ML estimates for known or invented materials (not simulated directly)

According to ML-r2SCAN, the lithium gallium chromium oxide LiGaCr2O8 (space group R3, rhombohedral) (remark: without LO-TO splitting) has an ω_max(Γ) of 1038 cm^-1.
According to ML-HSE06 on a learned potential's paths, Bi migration by the vacancy mechanism in Bi2O3 (space group Pnma) (charge: 3, path: the easiest) has a migration energy ΔE_m of 1.37 eV.